1. cubic V$_3$CoSb$_4$Pt$_4$S$_{18}$ (space group P2$_1$3, no. 198): ML-r2SCAN meta-GGA hole mass 5.1 m_e
2. In4GeS4 (space group Pa-3), neutral Ge vacancy, Ge-rich: ML-r2SCAN meta-GGA defect formation energy 3.08 eV
3. Ge$_{0.90625}$Si$_{0.09375}$–Ga$_{0.4375}$In$_{0.5625}$P heterointerface, coherently strained to (110)-oriented AlAs$_{0.25}$P$_{0.75}$: ML-HSE06+SOC (remark: this method failed a lab check) hole barrier from the first layer into the second 0.93 eV
4. amorphous Ga16As24Se60: an ML model of a learned potential density 4.43 g/cm³
5. Zr (0001) deposited on MgAl$_2$O$_4$ (001): ML-r2SCAN+rVV10 (remark: this method failed a lab check) work of separation 1.28 J/m²
6. trigonal BaB$_2$C (space group P31m, no. 157): ML-r2SCAN, quasi-harmonic to first order mean linear thermal expansion at 300 K by r2SCAN 8.1 10⁻⁶/K
7. monoclinic AlV$_8$C$_4$ (space group C2/m, no. 12), neutral aluminum vacancy, Al-rich regime: ML-r2SCAN meta-GGA defect formation energy 3.34 eV
8. In0.75Ga0.25As/Al0.625Ga0.375As0.4375Sb0.5625 on InP(001): ML-HSE06+SOC (remark: this method failed a lab check) electron barrier from the first layer into the second 1.17 eV
9. monoclinic CaSr$_3$O$_6$ (space group P2$_1$/c, no. 14): ML-r2SCAN meta-GGA predicted band gap 3.43 eV
10. monoclinic Ni$_3$Hg$_2$O$_8$(3 1 0) (space group C2/m, no. 12), from the bulk band edges: ML-r2SCAN+U ionization potential 6.55 eV
11. Ba4Ti3O10 (space group I4/mmm): ML-r2SCAN meta-GGA mean lattice thermal conductivity with one isotope of each element at 300 K by the Boltzmann equation in r2SCAN 3.9 W/(m K)
12. MgBi2O4 (space group Fd-3m), (310) surface: ML-r2SCAN meta-GGA surface energy 0.39 J/m²